gadolinium orthogallate (100)/praseodymium oxysulfide (01-11) heterostructure; ML-r2SCAN+rVV10 with HSE06 band edges (remark: 4f levels left out); VBO (GdGaO3 relative to Pr2O2S) -1.75 eV